# Output of a DFT surrogate for real and hypothetical materials (not first-principles results)

| Formula | Symmetry | System | Method | Remark | Result |
|---|---|---|---|---|---|
| Rh3LiGe2(103) surface | Imm2, orthorhombic | - | ML-r²SCAN | - | surface energy 1.57 J/m2 |
| Sc2Ge2O7 | C2/c, monoclinic | - | ML-HSE | - | electronic permittivity 3.33 |
| Ge5SeTe4 | C2/m, monoclinic | - | ML-HSE | - | estimated band gap 0.19 eV |
| CuZrGeP(001) surface | P4/nmm, tetragonal | - | ML-r²SCAN | - | surface energy 1.55 J/m2 |
| ThZnN2 | R-3m, rhombohedral | - | ML-r2SCAN, quasi-harmonic to first order | - | mean linear thermal expansion at 300 K by r2SCAN 5.4 10⁻⁶/K |
| Li3MnCr2O6 | P-1 | - | ML-r2SCAN+U | - | shear modulus 84 GPa |
| U2La3P4N6F5 | Cmm2, orthorhombic | - | ML-HSE | - | estimated band gap 1.38 eV |
| C12H18Cl4N2OZn | P-1, triclinic | - | ML-r2SCAN and r2SCAN+rVV10 | - | electronic permittivity 2.77 |
| interface between titanium aluminide (101) and silicon carbide (11−20) (4H structure) | - | - | ML-r2SCAN+rVV10 with HSE06 band edges | - | electron barrier 1.31 eV |
| monolayer MoSSe (Se side down) on TaN(110) | - | - | ML-r2SCAN+rVV10 | - | unrelaxed work of separation 1.36 J/m² |
| silicon(110)–Ni2In3 interface, with Sb segregated at the interface | - | - | ML-r²SCAN | - | interface energy 0.79 J/m² |
| Pm-3m SrMg(110) on Fm-3m Mg2Ge(111) | - | - | ML-r2SCAN+rVV10 | this method failed a lab check | work of separation 0.98 J/m² |
| Al2Sr2Se5 | Pbca, orthorhombic | aluminum antisite on the strontium site (Al_Sr), at the chemical potential limit most favorable to the defect | ML-r2SCAN with HSE06 band edges | further charges may be stable | formation energy with Fermi level in mid gap 1.40 eV |
| Cmc21 molybdenum diphosphide (010)/I4/mmm tungsten disilicide (001) stack | - | - | ML-r2SCAN+rVV10 | this method failed a lab check | work of separation 2.10 J/m² |
| single-layer WSSe (Se side down)/zinc(10-10) interface | - | - | ML-r2SCAN+rVV10 | - | unrelaxed work of separation 0.40 J/m² |
| Hf0.74P0.14Mg0.12Ox glass | - | - | ML-r2SCAN+rVV10 | a learned potential made the glass | density 7.80 g/cm³ |
| Rh6ThPr | P4/mmm, tetragonal | - | ML-r²SCAN | - | bulk modulus 176 GPa |
| Co3ErP2(001) surface | Pmmn, orthorhombic | - | ML-r²SCAN | - | work function 3.15 eV |
| MnCs3O4 | Imm2, orthorhombic | dysprosium-for-manganese substitution (Dy_Mn), at the chemical potential limit most favorable to the defect | ML-r2SCAN with HSE06 band edges | further charges may be stable | formation energy with Fermi level in mid gap 2.19 eV |
| NiIr2La2(110) surface | C2/c, monoclinic | - | an ML model of the study of adsorption in HSE06 (starting from r2SCAN's structures) | - | adsorption energy of Cl by HSE06 -2.68 eV |
| Se0.59Ga0.33P0.08 glass | - | - | ML-r2SCAN with HSE06's shift | a learned potential made the glass; this method failed a lab check | estimated Tauc gap 1.78 eV |
| BaSr2PbF8 | R-3m | - | ML-r²SCAN | - | bulk modulus 72 GPa |
| orthorhombic GaLiSe2 | - | zinc-for-gallium substitution (Zn_Ga) | ML-DD-RSH-CAM | further charges may be stable | transition level above valence band (0/-1) 0.88 eV |
| NiMg3O4 | P4/mmm, tetragonal | neutral oxygen vacancy defect (v_O), O-rich growth conditions | ML-r2SCAN+U | - | defect formation energy 6.05 eV |
| YK5Te4(10-1) surface | P21/c, monoclinic | - | ML-r2SCAN+rVV10 | - | surface energy 0.24 J/m2 |
| BiNaSe2 | C2/c, monoclinic | - | ML-r2SCAN and r2SCAN+rVV10 | - | static permittivity 49.0 |
| NiFe5 | Cmmm, orthorhombic | - | ML-GGA-PBEsol | - | phonon-limited resistivity at 300 K 7.0 μΩ cm |
| Si0.3125Ge0.6875/Si0.875Ge0.125 heterostructure grown on Ge(110) | - | - | ML-HSE06 + SOC | this method failed a lab check | hole barrier from the first layer into the second 0.30 eV |
| Sr4Se4S3 | P2/c, monoclinic | - | ML-r2SCAN and r2SCAN+rVV10 | - | electronic permittivity 5.91 |
| In0.75Ga0.25As/In0.125Ga0.875Sb heterostructure grown on In0.425Ga0.575As(001) | - | - | ML-HSE06 + SOC | this method failed a lab check | electron barrier from the first layer into the second 0.84 eV |
| I-4 trinickel phosphide (110)/R3m IGZO(11-20) stack | - | - | ML-r2SCAN+rVV10 | this method failed a lab check | work of separation 1.43 J/m² |
| La2NiNb8 | P4/mmm | - | ML-r²SCAN | - | energy of formation 0.09 eV/atom |